At the ML-r²SCAN+rVV10 level, CsLuBe4Se6 [Cmcm] shows an electron effective mass of 0.6 m_e.

According to ML-r²SCAN+rVV10, Y8Bi3AsSe4 [R-3m] has a formation energy of -1.7 eV/atom.

According to ML-HSE06, GaS3Y [#217] has an estimated band gap of 2.8 eV.

At the ML-r2SCAN level, a dilute Zn solute in W [Pm-3n] shows a heat of solution from its element of 1.0 eV.

According to ML-r2SCAN, the AlO6TaTi (100) surface [#33] has a surface energy of 1.4 J/m2.

At the ML-r2SCAN level, the Al3Mg2N5O18Zr18 (511) surface [#12] shows a work function of 3.0 eV.

At the ML-r2SCAN level, Ga7Sb2Zn [#11] shows a formation energy of 0.0 eV/atom.

At the ML-r²SCAN+rVV10 level, AsBr4F [#82] shows a shear modulus of 4.1 GPa.

At the ML-r2SCAN level, crystalline W3Rh on a-HfO2 (remark: a learned potential made the glass; this method failed a lab check) shows an effective work function of 4.2 eV.

At the ML-r2SCAN level, the Cs3I4Tl (01-18) surface [#166] shows an ionization potential of 5.4 eV.

At the ML-r²SCAN+rVV10 level, C17H18N2OS [P-1] shows a hole mass of 10 m_e.

According to ML-r2SCAN, the (001) surface of Ta4W4InSe [I4mm] has a work function of 3.8 eV.

According to ML-r²SCAN+rVV10 with HSE06 band edges, the Rh(001)–fluorite-type PbF2(111) interface has an electron barrier of 2.8 eV.

According to ML-r2SCAN, MgPt6Ge [P4mm] has a bulk modulus of 218 GPa.

At the ML-r²SCAN+rVV10 level, amorphous 92B2O3–8La2O3 (mol%) (remark: a learned potential made the glass) shows a density of 2.5 g/cm³.

At the ML-r²SCAN+rVV10 level, Ra2GeSe3O [P21/m] shows an electron effective mass of 0.5 m_e.